According to ML-r2SCAN+rVV10, CuP2Sr3 (space group P3m1) has a plasma energy of 1.62 eV. At the ML-r2SCAN+rVV10 level, Sr0.66Si0.34O0.893N0.298 glass (remark: a learned potential made the glass) shows a ρ of 4.11 g/cc. At the ML-r2SCAN+rVV10 level, Ge2Te54Se44 glass (remark: a learned potential made the glass) shows an E of 16.8 GPa. According to ML-r2SCAN+rVV10, Pb2Se3Tl2 (space group C2/m) has an effective mass (holes) of 0.317 m0.